| compound | symmetry | theory | estimated E_gap [eV] |
|---|---|---|---|
| RbGaTe2 | C2/c | ML-hybrid DFT (HSE06) | 2.1 |